ML-r2SCANh gives tetragonal mercury calcium telluride (HgCaTe2) in P4cc, #103 a static ε_r of 18.
ML-HSE06 with spin–orbit coupling gives the Ge0.96875Si0.03125/Ge0.9375Si0.0625 interface, pseudomorphic on Ge(110) (remark: this method failed a lab check) an E_c(Si0.0625Ge0.9375) - E_c(Si0.03125Ge0.96875) of 0.0 eV.
ML-r2SCAN+rVV10 predicts that the (001) surface of MgMo2O7 in P21/c has a surface energy γ of 0.4 J/m².
ML-r2SCAN+rVV10 gives Al(110) grown on YBO3(100) (remark: this method failed a lab check) an ideal work of separation (W_sep) of 1.2 J/m².
ML-r2SCAN+rVV10 gives Ca4Tl2Cd3Si2Te5 in Cc a formation enthalpy of -0.9 eV/atom.
ML-r2SCAN+rVV10 predicts that monolayer PbI2 on Mo(110) has an unrelaxed W_sep of 2.1 J/m².
ML-r2SCAN+rVV10 gives Cs4Ba7Ti3B6O24 in Cm an estimated energy gap of 3.4 eV.
ML-r2SCAN gives tetragonal PbRu2Ga12Ti6Na3N24 in P4mm, #99 an electrical resistivity at 300 K of 57 micro-ohm cm.
ML-r2SCAN predicts that hexagonal Cu9InZn11Y2La in P-6m2, #187 has a shear modulus G of 41 GPa.
an ML model of the study of a defect (r2SCAN, against HSE06's band edges, with one trapped carrier's self-interaction removed) predicts that interstitial carbon in eulytine (bismuth orthosilicate) (remark: further charges may be stable) has a ΔH_f of the defect at E_F = E_VBM + E_g/2 in its most favorable growth limit of 4.3 eV.
ML-r2SCAN gives Y3Si5 on a GaN(000-1) substrate an energy per unit interface area of 0.3 J/m².
ML-r2SCAN predicts that orthorhombic Be8Zn2PoTe9 in Pca21, #29 has a shear modulus G of 39 GPa.
ML-r2SCAN gives trigonal F3Co7N2 in P-31m, #162 a formation enthalpy of -0.5 eV/atom.
ML-r2SCAN+rVV10 gives a-Al0.49Ti0.41Hf0.1Ox (remark: a learned potential made the glass) a ΔE_form of -3.3 eV/atom.
ML-r2SCAN+D4 gives the (001) surface of Ag3Se4 in C2/m an E_vac − E_F of 5.3 eV.
ML-r2SCAN+rVV10 predicts that orthorhombic barium calcium mercury telluride (BaCaHgTe3) in Cmcm, #63 has a CBM effective mass of 0.3 mₑ.
ML-r2SCAN and r2SCAN+rVV10 gives monoclinic ZrMg3RbS2Cl7 in P21/c, #14 a static ε_r of 8.
ML-r2SCAN+rVV10 predicts that amorphous B23S77 (remark: a learned potential made the glass) has a tensile modulus of 13 GPa.
ML-r2SCAN+rVV10 gives rhombohedral scandium bismuth sulfide (Sc3Bi2S) in R-3m, #166 a shear modulus G of 45 GPa.
ML-r2SCAN predicts that Hf8Ta6Ga3C9 in P63/mmc (remark: without LO-TO splitting) has a maximum zone-center phonon frequency (no LO-TO splitting) of 702 1/cm.
ML-r2SCAN+rVV10 predicts that orthorhombic yttrium tin selenide (Y4SnSe2) in Cmcm, #63 has a shear modulus G of 35 GPa.
ML-r2SCAN with HSE06 band edges gives a fluorine substitutional on oxygen in rhombohedral K3SbO4 in R-3m, #166 (remark: further charges may be stable) a charge-state transition level (1−/0) referenced to the VBM of 3.3 eV.
ML-r2SCAN with HSE06 band edges gives Ti2AlN on H-terminated diamond(001) (remark: this method failed a lab check) a Schottky barrier height for electrons of 4.9 eV.
ML-r2SCAN predicts that rhombohedral sodium bismuth telluride (Na3BiTe3) in R-3, #148 has an optical dielectric constant calculated with r2SCAN of 7.7.
ML-r2SCAN+rVV10 with HSE06 band edges predicts that cubic HfO2(110) with a Sr2Nb2O7(010) overlayer has an E_v(Sr2Nb2O7) - E_v(HfO2) of -1.4 eV.
an ML model of a learned potential predicts that a-Si0.65Y0.23Mg0.12Ox has a dens. of 3.0 g cm⁻³.
ML-HSE06 predicts that triclinic CrTe8Se7O32 in P1, #1 has an estimated energy gap of 3.2 eV.
ML-HSE06 with spin–orbit coupling predicts that the Ga0.4375In0.5625As/Al0.6875Ga0.3125As0.5Sb0.5 interface, pseudomorphic on InP(001) (remark: this method failed a lab check) has an E_c(Al0.6875Ga0.3125As0.5Sb0.5) - E_c(In0.5625Ga0.4375As) of 1.0 eV.
ML-HSE06+D3 predicts that orthorhombic IrAsSe3 in Pnma, #62 (remark: without LO-TO splitting) has a maximum zone-center phonon frequency (no LO-TO splitting) of 271 1/cm.
ML-r2SCAN+rVV10 gives Cs2TaI6 in Fm-3m a CBM effective mass of 1.6 mₑ.
ML-r2SCAN+D3 predicts that a-Ga–Ge–Te (5 at.% Ga, 15 at.% Ge and 80 at.% Te) (remark: a learned potential made the glass) has an energy of formation per atom of 0.0 eV/atom.
ML-HSE06 gives a native oxygen interstitial in rhombohedral zinc platinum oxide (ZnPt3O7) in R-3, #148 (remark: further charges may be stable) a charge-state transition level (0/1+) referenced to the VBM of 0.5 eV.